All values below are estimates from a machine-learned model of what the named method would give, not calculations or measurements. Some random noise has been added.

If you need the pair binding energy (neutral charge states, negative if unbound) for the Mo interstitial next to the Zr_i defect in tetragonal SrTiO3, ML-HSE06 gives 0.76 eV.
ML-r2SCAN | the Bi(0001)/fluorite-type NiSi2(110) interface with 1.1e15 atoms/cm² of Si (remark: not checked against measurements) | work of separation (relaxed, with the impurity staying on whichever surface gives the lower energy) | about 0.4 J/m2
The ML-r2SCAN functional places the interfacial dopant segregation energy for interstitial Zn at the interface between Pd (fcc) and Si(110) (remark: an idealized interface) at -1.78 eV.
With the ML-HSE06 functional, the pair binding strength (energy by which the neutral pair lies below its separate neutral constituents) for Si substituting for Se paired with an adsorbed vanadium atom at nearest-neighbour distance in monolayer MoSe2 works out to 1.1 eV.
The ML-HSE06 result for the total vacancy-dopant binding energy of the Be3V complex in Si (Fd-3m) (remark: all defects neutral) is 4.6 eV.
